Values estimated by a neural network for possibly hypothetical materials (not simulated directly):

AgNbO3 (Fd-3m), N on O's site by ML-r2SCAN with HSE06 band edges (remark: further charges may be stable) -> acceptor ionization energy (0/-) 1.03 eV
RbLuZnSe3 (Cmcm) by ML-r2SCAN+rVV10 -> electron band mass 0.52 m0